These calculated values have been blurred a little, so none is exact

At the approximate HSE06 level, a complex of Mg replacing Si and vanadium replacing Si in 4H-silicon carbide (P6_3mc, no. 186) shows a (-/2-) level relative to the valence band maximum of 2.21 eV.
At the approximate HSE06 level, Ga on Si's site next to interstitial Fe in diamond cubic Si (Fd-3m) shows a (+/0) level relative to the valence band maximum of 0.37 eV.
At the approximate HSE06 level, Al replacing Hf (Al(Hf)) in baddeleyite-type hafnium oxide shows a (0/-) level relative to the valence band maximum of 1.05 eV.
According to approximate HSE06, a C–Si defect pair (C(Al)–Si(Al)) in alpha-alumina (R-3c, no. 167) has a (+/0) level relative to the valence band maximum of 4.44 eV.
According to approximate HSE06, a vacant Si site (Va(Si)) in alpha-quartz silica (remark: the host may rearrange around v_Si(-2); v_Si(-3) may not be converged) has a (2-/3-) level relative to the valence band maximum of 5.3 eV.